Surrogate-model predictions

hexagonal AuSn(101̄1) on top of tetragonal MoSi₂(001) | estimated r²SCAN+rVV10 | ideal work of separation 1.98 J/m^2
tetragonal Ta₂B(211) on top of oP₁₀-CrB₄(001) | estimated r²SCAN+rVV10 | ideal work of separation 4.9 J/m^2
tetragonal Zr₂Ni(110) on top of hexagonal Ru(0001) | estimated r²SCAN+rVV10 | ideal work of separation 4.87 J/m^2
P-3m1 MgI2(0001) on Fm-3m BaTe(100) | estimated r²SCAN+rVV10 | ideal work of separation 0.21 J/m^2